Approximate values from a learned model for materials that may not exist (not first-principles results)

1. Si0.71875Ge0.28125/In0.5Al0.3125Ga0.1875P on Si0.375Ge0.625(001): ML-HSE06 + SOC (remark: this method failed a lab check) conduction-band edge of In0.5Al0.3125Ga0.1875P above that of Si0.71875Ge0.28125 0.49 eV
2. InAs1−xPx (x = 0.5)/In0.125Ga0.875As0.375Sb0.625 (substrate: InP(001)): ML-HSE06 + SOC (remark: this method failed a lab check) conduction-band edge of In0.125Ga0.875As0.375Sb0.625 above that of InAs0.5P0.5 0.39 eV